Calculated results with some random noise added

1. HfZrO4 (Pc), Si at a site normally held by Hf directly beside the La-on-Hf substitution, an ordered alloy: approximate HSE06 (remark: the host may rearrange around La_Hf–Si_Hf(+2); the host may rearrange around La_Hf(+1)) energy lowering upon pairing, La_Hf(+1) + Si_Hf(+1) → La_Hf–Si_Hf(+2) 0.25 eV
2. w-AlN, B_Al-Li_Al complex: approximate HSE06 (remark: the host may rearrange around B_Al–Li_Al(+1)) complex binding energy for total charge +1 0.59 eV